Surrogate-model predictions

Crystal & Symmetry & Case & Method & Remark & Result \\
\hline
wurtzite AlN & P63mc & first-neighbour pair formed by substitutional Mg on the Al site and the Cr_i defect & surrogate HSE06 & - & binding energy (positive if they attract) (Mg_Al(0) + Cr_i(+2) → Mg_Al–Cr_i(+2)) 1.73 eV \\
polar orthorhombic HfO2 & Pca21 & Nb_Hf-V_Hf pair & surrogate HSE06 & - & binding energy of the complex formed via Nb_Hf(+1) + v_Hf(-2) → Nb_Hf–v_Hf(-1) 0.72 eV \\
GaSb & F-43m & interstitial Ba diffusion, zinc-blende, charge +2 & ML-HSE06 & - & long-range migration barrier 1.3 eV \\
Al2O3 & R-3c & interstitial Te carrying total charge +2, corundum & ML-estimated HSE06 & - & migration barrier 2.39 eV \\
monoclinic ZrO2 & P21/c & Ba on the Zr sublattice adjacent to the Mo_Zr substitutional defect & ML-estimated HSE06 & shallow levels aren't counted & (-2/-3) level measured from the valence band maximum 4.93 eV \\
ZnO & - & mobile interstitial Ar in the 0 charge state, wurtzite & estimated r2SCAN & - & rate-limiting migration barrier 0.68 eV \\
3C-SiC & F-43m & substitutional Y on the C site in the first coordination shell of S substituting for Si & surrogate HSE06 & - & Fermi-level-dependent binding energy at the valence band's top -0.29 eV \\
SiGe & F-43m & interstitial Al atoms in charge state +3, ordered zinc-blende & ML-estimated r2SCAN & - & long-range migration barrier 0.93 eV \\